SrP(10-10) (P-62m) covered by WSi2(001) (I4/mmm) was studied in ML-r2SCAN+rVV10 with HSE06 band edges (remark: this method failed a lab check), where its electron barrier equals 0.33 eV.
Within ML-RPBE, the (10-14) surface plane of La2TeAu in R-3m, #166 is found to have an adsorption energy of H by RPBE of -0.34 eV.
Within ML-r2SCAN+rVV10, MgSnHgPbBr8 in P2_1/c, #14 is found to have a bulk modulus of 18.1 GPa.
Within ML-r2SCAN+rVV10, amorphous Ge0.49Al0.37Lu0.14O1.745 (remark: a learned potential made the glass) is found to have a density of 4.70 g/cm³.
Mo2CoZn3 in P4/mmm, #123 was studied in ML-r2SCAN, where its shear modulus equals 78 GPa.
amorphous Zr63Ni13B17Al7 was studied in ML-r2SCAN (remark: a learned potential made the glass; the modulus is about 15% above a fully relaxed glass's), where its Young's modulus equals 95 GPa.
Within ML-r2SCAN, Ca4Al9Zn16Cu6Os3 in P2, #3 is found to have a plasma frequency of 2.86 eV.
Within ML-r2SCAN+rVV10, the (113) surface plane of Cs3NaPb4 in Cmcm, #63 is found to have an ionization potential of 2.28 eV.
the Re3B/O-terminated diamond(001) interface was studied in ML-r2SCAN with HSE06 band edges (remark: this method failed a lab check), where its electron barrier equals 3.15 eV.
Within ML-r2SCAN, Rb2KAgF6 in I4/m, #87 is found to have a hole mass of 11.4 m_e.
Within ML-r2SCAN, CsY3AlInO8 in R3m, #160 is found to have a shear modulus of 43.8 GPa.
A Sr-for-Y substitution in Y3BiO6 in R-3, #148 was studied in an ML model of the study of a defect (r2SCAN, against HSE06's band edges) (remark: further charges may be stable), where its defect's formation energy in mid-gap, under the growth that favours it equals -0.97 eV.
The (110) surface plane of Ti4Zr5 in I4/mmm, #139 was studied in ML-BEEF-vdW, on RPBE's structures, where its adsorption energy of H by BEEF-vdW equals -0.96 eV.
Within ML-r2SCAN+rVV10, the (210) surface plane of Ca3La3InNO2 in I-4, #82 is found to have a surface energy of 0.98 J/m².
Within ML-r2SCAN with HSE06 band edges, a C-for-O substitution in Er2V3BiO12 in P222_1, #17 (in the growth regime where the defect forms most readily) (remark: further charges may be stable) is found to have a formation energy with Fermi level in mid gap of 4.45 eV.
MgInO2 in Pmmn, #59 was studied in ML-GW (G0W0@r2SCAN), where its estimated band gap equals 1.87 eV.
Within ML-r2SCAN+U and HSE06, CsFeCl3·2H2O in Pcca, #54 is found to have a static permittivity of 7.3.
MgBaTe2 in I-42d, #122 was studied in ML-r2SCANh, where its static permittivity equals 12.4.
Within ML-HSE06, amorphous Ge0.28P0.04Se0.68 (remark: a learned potential made the glass) is found to have an estimated gap without tail states of 2.30 eV.
Within ML-r2SCAN+rVV10 with HSE06 band edges, a Nd-for-Te substitution in TeO2 in Pbca, #61 (remark: further charges may be stable; 4f levels left out) is found to have a transition level above valence band (0/-1) of 0.83 eV.
Within ML-r2SCAN, Li2SiF6 in P6_3mc, #186 is found to have a static permittivity of 5.40.
RbAl3Sb2Te2 in I-4m2 was studied in ML-r2SCAN+rVV10 (remark: without LO-TO splitting), where its top optical phonon equals 362 cm⁻¹.
Within ML-r2SCAN, amorphous BSiOxNy (B:Si = 62:38, O:N = 89:11) (remark: a learned potential made the glass) is found to have a static dielectric constant of 3.80.
Within an ML model of a learned potential, amorphous Ga0.13Ge0.09S0.78 is found to have a density of 2.45 g/cm³.
Within ML-r2SCAN, Ir at infinite dilution in Ti in P6_3/mmc, #194 is found to have a heat of solution from its element of -1.36 eV.
Ta15ReS31 in Cm, #8 was studied in ML-r2SCAN, where its estimated band gap equals 0.00 eV.
Within ML-r2SCAN, the TiNi2Ga/Ga2AsP(110) interface is found to have an interface energy of 0.80 J/m².
Within ML-HSE06, Ag2ZnGeTeSe3 in Cm, #8 is found to have an estimated band gap of 0.60 eV.
a Ti0.7B0.3O1.59N0.18/4H-SiC stack was studied in ML-r2SCAN with hybrid band edges (remark: a learned potential made the glass; this method failed a lab check), where its electron barrier equals -0.24 eV.
Within ML-r2SCAN, a neutral O-site vacancy in MgGa2TiO6 in P-3m1, #164 (oxygen chemical potential at its upper limit) is found to have a defect formation energy of 4.52 eV.
a K2Se(111) (Fm-3m)/CsBr(110) (Pm-3m) stack, lattice match 2 was studied in ML-r2SCAN+rVV10 with HSE06 band edges, where its valence offset (film less substrate) equals 1.92 eV.
Within ML-r2SCAN+rVV10, amorphous Ba0.26Ge0.09Te0.37Se0.28 (remark: a learned potential made the glass) is found to have a Young's modulus of 24.0 GPa.